Task: estimate the ML-r²SCAN result for tetragonal Au$_{6}$Ge$_{2}$IrY$_{2}$Zn (space group P4/mmm, #123).
Answer: phonon free energy at 50 K 17.6 meV per atom